Formula & Symmetry & System & Functional & Result \\
\hline
Fm-3m HfO2(111) on Fm-3m AgCl(110) & - & - & ML-r2SCAN+rVV10 & shortest interatomic distance across the interface 2.27 Å \\
Co$_{2}$Mg$_{2}$Si$_{5}$ & #124 & - & ML-DFT (r2SCAN) & B/G ratio 2.29 \\
NaBSe$_{4}$ & #15 & - & ML-r2SCAN+rVV10 shifted to the HSE06 gap & long-wavelength Δn 0.58 \\
TiBa$_{4}$As$_{4}$ & #12 & for T = 300 K & ML-DFT (r2SCAN) & median v$_{g}$ (heat carriers) 1.69 km s⁻¹ \\
Li4H8C7 & Pm & - & ML-r2SCAN shifted to the HSE06 gap & refractive index for 589 nm light polarised parallel to the c-axis 1.86 \\
KAuN$_{4}$O$_{12}$ & #14 & - & ML-DFT (r2SCAN) & vib. free energy (298 K) 64 meV per atom \\
Ga$_{7}$Be$_{17}$Y$_{2}$P$_{7}$N$_{32}$ & #8 & - & ML-DFT (r2SCAN) & ω$_{max}$ 1121 cm-1 \\
Sc$_{2}$Sr$_{3}$O$_{5}$Cl$_{2}$ & #139 & - & ML-DFT (r2SCAN) & n-type DOS effective mass 0.90 m₀ \\
Rb$_{3}$Sb$_{2}$Br$_{3}$Cl$_{6}$ & #164 & - & ML-r2SCAN+rVV10 & n-type DOS effective mass 0.98 m₀ \\
Zr2Ru5InSi2 & Immm & - & ML-DFT (r2SCAN) & ħω of the lowest plasmon 20.2 eV \\
CsRb2I2F & I4/mmm & - & ML-r2SCAN+rVV10 & hole effective mass along the c axis 9.5 m₀ \\
SbAs$_{5}$O$_{15}$ & #11 & - & ML-r2SCAN + spin-orbit coupling & valence-band spin-splitting strength α$_{v}$ 0.0000 eV Å \\
HgGd$_{2}$S$_{4}$ & #15 & for T = 300 K & ML-DFT (r2SCAN) & median v$_{g}$ (heat carriers) 1.77 km s⁻¹ \\
Ca$_{3}$Ni$_{2}$Ba$_{2}$ & #2 & - & ML-DFT (r2SCAN) & ρλ figure of merit along the worst transport axis 52 ×10⁻¹⁶ Ω m² \\
Mg2Pt2ZnNi & Ibam & - & ML-DFT (r2SCAN) & interband contribution to ε$_{2}$ at 5 eV 5.08 \\
Al$_{2}$ZnIrSn & #123 & - & ML-DFT (r2SCAN) & atomisation energy per atom including spin-orbit effects 3.94 eV/atom \\
C$_{8}$H$_{12}$CuBi$_{6}$O$_{4}$ & #2 & - & ML-r2SCAN+rVV10 shifted to the HSE06 gap & direct absorption coefficient at 589 nm 0.0 per μm \\
Fe$_{3}$GdNaSi$_{3}$ & #129 & - & ML-DFT (r2SCAN) & Fermi-level spin polarization magnitude 10.5 % \\
Rh$_{9}$Pt$_{3}$Sn$_{2}$La$_{13}$ & #31 & - & ML-DFT (r2SCAN) & mass per unit volume 8.77 g/cm^3 \\
C$_{12}$H$_{9}$BiO$_{6}$ & #42 & - & ML-r2SCAN+rVV10 & bandgap pressure coefficient α$_{P}$ -128 meV/GPa \\
C10H24BrCl2NaSe5 & C2 & - & ML-r2SCAN+rVV10 and r2SCAN & highest electromechanical coupling constant K² (thickness mode) 1.13 % \\
Al$_{5}$HfP & #123 & - & ML-DFT (r2SCAN) & 13 component of the elastic stiffness tensor in Voigt notation 71 GPa \\
Sc3GaZn2 & P-3m1 & - & ML-DFT (r2SCAN) & Poisson ratio (ν) 0.257 \\
CoCd$_{3}$Se$_{2}$O$_{2}$ & #2 & - & ML-r2SCAN+D4 & Young's modulus 47.3 GPa \\